Machine-learning estimates (not simulated directly).

With ML-r2SCAN+rVV10 with HSE06 band edges, we obtain for the trigonal La₂O₂S (0001)/cubic Cu₂O (110) heterointerface a valence offset (film less substrate) of -1.23 eV.
With ML-r2SCAN+rVV10 with HSE06 band edges, we obtain for the orthorhombic Ca₃Ti₂O₇ (110)/orthorhombic InS (101) heterointerface a valence offset (film less substrate) of -2.25 eV.